Estimated by a model fitted to DFT

Task: estimate the ML-predicted r2SCAN+rVV10 result for the hexagonal NbN(10-10)/bcc Nb(110) interface.
Answer: work of separation (WoS) 4.14 J m-2

Task: estimate the ML-predicted r2SCAN+rVV10 result for the monoclinic ScAl3N4(010) [wurtzite (11-20)]/rhombohedral ZnPtF6(01-12) interface.
Answer: work of separation (WoS) 1.76 J m-2

Task: estimate the ML-predicted r2SCAN+rVV10 result for the orthorhombic La3TaO7(100)/half-Heusler TmNiSb(110) interface.
Answer: work of separation (WoS) 1.18 J m-2

Task: estimate the ML-predicted r2SCAN+rVV10 result for the orthorhombic RuSb2(010)/orthorhombic BiInO3(010) interface.
Answer: work of separation (WoS) 1.12 J m-2

Task: estimate the ML-predicted r2SCAN+rVV10 result for I4/mmm Gd2BiO2(001) on Fm-3m TiC(100).
Answer: work of separation (WoS) 2.54 J m-2

Q: What does ML-predicted r2SCAN+rVV10 give for P6/mmm ThNi2(10-10) on P4/mmm PdHg(110)?
A: The work of separation (WoS) is 2.77 J m-2.

Task: estimate the ML-predicted r2SCAN+rVV10 result for the rhombohedral MgCO3(10-14)/orthorhombic GeSe(100) interface.
Answer: work of separation (WoS) 0.31 J m-2

Task: estimate the ML-predicted r2SCAN+rVV10 result for I4/m Zr5Te4(100) on Cmmm Ta5B6(010).
Answer: work of separation (WoS) 2.31 J m-2

Q: What does ML-predicted r2SCAN+rVV10 give for the cubic ScAl3(100)/cubic TiC(100) interface?
A: The work of separation (WoS) is 2.39 J m-2.

Task: estimate the ML-predicted r2SCAN+rVV10 result for the hexagonal Nb2GaC(0001)/trigonal La2O3(0001) interface (remark: this method failed a lab check: work of separation).
Answer: work of separation (WoS) 2.11 J m-2

Q: What does ML-predicted r2SCAN+rVV10 give for the tetragonal Ba3TiS5(001)/hexagonal LaSeF(10-10) interface?
A: The work of separation (WoS) is 0.88 J m-2.

Task: estimate the ML-predicted r2SCAN+rVV10 result for the C15 ScNi2(110)/cubic Li3Sb(110) interface (remark: this method failed a lab check: work of separation).
Answer: work of separation (WoS) 2.19 J m-2